Estimates from a network trained on simulations:

ML-r2SCAN+rVV10 gives the tin tungstate (010) [Pnna]/CZTS (100) [I-4] interface (remark: this method failed a lab check) an interfacial work of separation of 0.37 J/m².
ML-r2SCAN+rVV10 predicts that the Mo<sub>3</sub>Te<sub>4</sub> (10-11) [R-3]/silicon disulfide (010) [Ibam] interface (remark: this method failed a lab check) has an interfacial work of separation of 0.20 J/m².
ML-r2SCAN+rVV10 predicts that the lutetium (10-11) [P6<sub>3</sub>/mmc]/scandium aluminate (110) [Pnma] interface (remark: this method failed a lab check) has an interfacial work of separation of 2.54 J/m².
ML-r2SCAN+rVV10 predicts that the tantalum hemicarbide (0001) [P-3m1]/tungsten (100) [Pm-3n] interface (remark: this method failed a lab check) has an interfacial work of separation of 6.15 J/m².
ML-r2SCAN+rVV10 gives the NbRh<sub>3</sub> (110) [Pm-3m]/nickel monoaluminide (110) [Pm-3m] interface (remark: this method failed a lab check) an interfacial work of separation of 4.19 J/m².
ML-r2SCAN+rVV10 predicts that the potassium hydride (100) [Fm-3m]/bismuth silicon oxide (100) [I23] interface (remark: this method failed a lab check) has an interfacial work of separation of 0.74 J/m².
ML-r2SCAN+rVV10 gives the copper dialuminide (101) [I4/mcm]/sodium iodide (110) [Fm-3m] interface (remark: this method failed a lab check) an interfacial work of separation of 0.37 J/m².
ML-r2SCAN+rVV10 predicts that the cadmium selenide (0001)A [P6<sub>3</sub>mc]/zinc germanium nitride (010) [Pna2<sub>1</sub>] interface (remark: this method failed a lab check) has an interfacial work of separation of 0.96 J/m².
ML-r2SCAN+rVV10 predicts that Fd-3m LaRh2(100) on I-4 Cu2ZnSnS4(100), fit 2 (remark: this method failed a lab check) has an interfacial work of separation of 2.81 J/m².
ML-r2SCAN+rVV10 predicts that the Rb<sub>2</sub>P<sub>3</sub> (111) [Fmmm]/YAG (100) [Ia-3d] interface (remark: this method failed a lab check) has an interfacial work of separation of 0.80 J/m².
ML-r2SCAN+rVV10 gives C2/m CuNbO3(110) on Pnma NiSi(001) (remark: this method failed a lab check) an interfacial work of separation of 1.75 J/m².
ML-r2SCAN+rVV10 gives the Ta<sub>4</sub>N<sub>5</sub> (001) [I4/m]/cadmium sulfide (110) [F-43m] interface (remark: this method failed a lab check) an interfacial work of separation of 0.98 J/m².
ML-r2SCAN+rVV10 gives the Sb<sub>2</sub>Te (0001) [P-3m1]/YbIn (110) [Pm-3m] interface (remark: this method failed a lab check) an interfacial work of separation of 1.14 J/m².
ML-r2SCAN+rVV10 gives the strontium selenide (100) [Fm-3m]/BaNb<sub>7</sub>O<sub>9</sub> (001) [P4/mmm] interface (remark: this method failed a lab check) an interfacial work of separation of 0.81 J/m².
ML-r2SCAN+rVV10 predicts that the osmium (0001) [P6<sub>3</sub>/mmc]/magnesium sulfide (100) [Fm-3m] interface (remark: this method failed a lab check) has an interfacial work of separation of 1.40 J/m².
ML-r2SCAN+rVV10 predicts that the molybdenum diselenide (0001) [P6<sub>3</sub>/mmc]/copper gallium sulfide (110) [I-42d] interface, fit 2 (remark: this method failed a lab check) has an interfacial work of separation of 0.28 J/m².
ML-r2SCAN+rVV10 predicts that R-3c IrF3(01-12) on I4/mcm TlInTe2(110) (remark: this method failed a lab check) has an interfacial work of separation of 1.18 J/m².
ML-r2SCAN+rVV10 gives Fm-3m Cu(110) on P-4m2 Si3Ge(210) [diamond structure (310)] (remark: this method failed a lab check) an interfacial work of separation of 2.73 J/m².
ML-r2SCAN+rVV10 predicts that Im-3m Fe(110) on P-3m1 Ag2F(01-11) (remark: this method failed a lab check) has an interfacial work of separation of 2.53 J/m².
ML-r2SCAN+rVV10 gives the barium telluride (100) [Fm-3m]/barium titanate (110) [P4mm] interface (remark: this method failed a lab check) an interfacial work of separation of 0.66 J/m².
ML-r2SCAN+rVV10 gives the Pt<sub>2</sub>Ge<sub>3</sub> (100) [Pnma]/gold (100) [Fm-3m] interface, fit 3 (remark: this method failed a lab check) an interfacial work of separation of 2.38 J/m².
ML-r2SCAN+rVV10 gives Pm-3n V3Sb(110) on P63/mmc NiSb(10-10) (remark: this method failed a lab check) an interfacial work of separation of 3.76 J/m².
ML-r2SCAN+rVV10 predicts that the Bi<sub>4</sub>Se<sub>3</sub> (0001) [R-3m]/molybdenum disulfide (0001) [P6<sub>3</sub>/mmc] interface (remark: this method failed a lab check) has an interfacial work of separation of 0.29 J/m².
ML-r2SCAN+rVV10 predicts that the sodium fluoride (100) [Fm-3m]/ditellurium pentoxide (001) [P2<sub>1</sub>] interface (remark: this method failed a lab check) has an interfacial work of separation of 0.34 J/m².
ML-r2SCAN+rVV10 gives P-3m1 CaMg2Sb2(10-11) on I-42d CuInTe2(110) (remark: this method failed a lab check) an interfacial work of separation of 0.49 J/m².
ML-r2SCAN+rVV10 predicts that the xenon (100) [Fm-3m]/cadmium sulfide (10-10) [P6<sub>3</sub>mc] interface (remark: this method failed a lab check) has an interfacial work of separation of 0.16 J/m².
ML-r2SCAN+rVV10 gives the strontium fluoride (111) [Fm-3m]/Zr<sub>2</sub>InN (0001) [P6<sub>3</sub>/mmc] interface (remark: this method failed a lab check) an interfacial work of separation of 1.08 J/m².
ML-r2SCAN+rVV10 gives Cmc21 MoP2(010) on P63mc InN(10-10) (remark: this method failed a lab check) an interfacial work of separation of 1.81 J/m².
ML-r2SCAN+rVV10 predicts that the carbon (111) [Fd-3m]/beryllium selenide (111)A [F-43m] interface, fit 3 (remark: this method failed a lab check) has an interfacial work of separation of 2.24 J/m².
ML-r2SCAN+rVV10 gives the dirhodium phosphide (100) [Fm-3m]/copper(I) iodide (10-10) [P6<sub>3</sub>mc] interface (remark: this method failed a lab check) an interfacial work of separation of 1.75 J/m².
ML-r2SCAN+rVV10 gives the zinc sulfide (110) [F-43m]/Sr<sub>3</sub>P<sub>2</sub>O<sub>8</sub> (01-12) [R-3m] interface (remark: this method failed a lab check) an interfacial work of separation of 0.80 J/m².
ML-r2SCAN+rVV10 predicts that the silver(III) oxide (010) [Fdd2]/potassium triselenide (010) [Cmc2<sub>1</sub>] interface (remark: this method failed a lab check) has an interfacial work of separation of 1.82 J/m².